Estimated by a model fitted to DFT

estimated HSE06 run on zinc telluride, Ni_Zn-La_Zn complex finished: pairing energy for (La_Zn-Ni_Zn) (q = -1) formed from La_Zn (q = +1) + Ni_Zn (q = -2) (positive means attraction) = 0.62 eV
estimated HSE06 run on germanium, Crᵢ-Zn_Ge complex finished: pairing energy for (Zn_Ge-Crᵢ) (q = -1) formed from Zn_Ge (q = -2) + Crᵢ (q = +1) (positive means attraction) = 0.87 eV
ML-estimated HSE06 run on elemental silicon, Oᵢ-Re_Si complex finished: pairing energy for (Re_Si-Oᵢ) (q = +3) formed from Re_Si (q = +3) + Oᵢ (q = 0) (positive means attraction) = 0.26 eV
ML-HSE06 run on sphalerite (zinc monosulfide), V_Zn-Lu_Zn complex finished: pairing energy for (Lu_Zn-V_Zn) (q = -1) formed from Lu_Zn (q = +1) + V_Zn (q = -2) (positive means attraction) = 1.16 eV
estimated HSE06 run on monoclinic zirconium(IV) oxide (space group P2₁/c), Naᵢ-Ba_Zr complex finished: pairing energy for (Ba_Zr-Naᵢ) (q = -1) formed from Ba_Zr (q = -2) + Naᵢ (q = +1) (positive means attraction) = 0.65 eV
ML-predicted HSE06 run on hafnium zirconate (space group Pc), P_Hf-Mg_Hf complex, chemically ordered alloy finished: pairing energy for (Mg_Hf-P_Hf) (q = +1) formed from Mg_Hf (q = 0) + P_Hf (q = +1) (positive means attraction) = 1.12 eV
surrogate HSE06 run on monoclinic gallium sesquioxide, Si_Ga-I_O complex finished: pairing energy for (I_O-Si_Ga) (q = +3) formed from I_O (q = +2) + Si_Ga (q = +1) (positive means attraction) = -1.1 eV
ML-predicted HSE06 run on β-trisilicon tetranitride, Y_Si-Be_Si complex finished: pairing energy for n-type limit, EF = Ec (positive means attraction) = -1 eV